Machine-learning estimates, not calculations

At the surrogate r2SCAN+rVV10 level, cubic FeCo(110) on face-centered cubic Ac(110) shows a work of separation (WoS) of 2.54 J/m2. At the surrogate r2SCAN+rVV10 level, orthorhombic NiGe(101) on hexagonal NiSb(0001) shows a work of separation (WoS) of 3.24 J/m2. At the surrogate r2SCAN+rVV10 level, 1T-PtTe2(0001) on hexagonal PtSb(10-10) shows a work of separation (WoS) of 0.46 J/m2. At the surrogate r2SCAN+rVV10 level, orthorhombic Ca2Ge(100) on trigonal CaCd2Sb2(10-11) shows a work of separation (WoS) of 1.03 J/m2.